Estimated by a model fitted to DFT

Crystal & Symmetry & Case & Method & Remark & Result \\
\hline
InGaZnO4 & P2/m & Ca on In's site next to Na on Zn's site, an ordered alloy & surrogate HSE06 & - & charge-neutral pair binding energy 0.3 eV \\
m-HfO2 & - & Y at a site normally held by Hf directly beside the Ni_i defect & ML-HSE06 & - & complex binding energy for total charge -1 0.23 eV \\
α-quartz SiO2 & - & extra, interstitial Na atom beside Mg at a Si site & ML-predicted HSE06 & shallow levels aren't counted & transition level above valence band (0/-1) 2.1 eV \\
C & Fd-3m & Ga(C) diffusing via V(C) with charge +1, diamond-cubic & ML-r2SCAN & - & migration barrier 9.41 eV \\
β-Ga2O3 & - & Li_Ga substitution paired with niobium in place of one gallium atom & estimated HSE06 & - & binding energy for E_F pinned at the conduction band's bottom 0.55 eV \\
hexagonal La2O3 & - & K at an interstitial site adjacent to substitutional Ca on the La site & ML-estimated HSE06 & shallow levels aren't counted & ε(0/-2) referenced to the valence band edge 5.3 eV \\
Al2O3 & R-3c & vacancy-mediated Br diffusion, corundum, on O's site, paired with a vacancy of O, charge -1 & ML-r2SCAN & - & migration barrier 5.25 eV \\
diamond-cubic Ge & Fd-3m & Fe_i interstitial paired with a H_i interstitial & ML-estimated HSE06 & - & binding energy (Fermi level at the conduction band's bottom) 0.93 eV \\
LaAlO3 & R-3c & migration of interstitial selenium, rhombohedral, charge -2 & ML-r2SCAN & - & long-range migration barrier 1.34 eV \\
diamond cubic Si & Fd-3m & N at an interstitial site with an interstitial F atom as its nearest neighbour & ML-predicted HSE06 & - & binding energy evaluated at the conduction band's bottom 1.47 eV \\
4H-SiC & - & nearest-neighbour configuration of As substituting for Si and one Pd atom in place of a host C atom & estimated HSE06 & - & binding energy (positive if they attract) (As_Si(+1) + Pd_C(-2) → As_Si–Pd_C(-1)) 1.65 eV \\
m-ZrO2 & - & one Na atom in place of a host Zr atom next to C substituting for O & ML-predicted HSE06 & shallow levels aren't counted & thermodynamic charge transition level (0/-2) from the valence band 3.71 eV \\